A fitted model's guesses for possibly hypothetical materials

ML-r2SCAN predicts that tetragonal SrAl3Fe9SiNi14 (P-4m2) has a bulk modulus of 155 GPa.
ML-r2SCAN predicts that TiRh on a HfO2 substrate (remark: a learned potential made the glass; this method failed a lab check) has an effective work function of 3.81 eV.
ML-DD-r2SCANH with spin-orbit coupling predicts that triclinic Mg39Be6Sb2C4S4N20 (P1) has a predicted band gap of 2.01 eV.
ML-r2SCAN+rVV10 with HSE06 band edges gives Ir(110)/single-layer TiS3 (remark: this method failed a lab check) an electron barrier of 0.19 eV.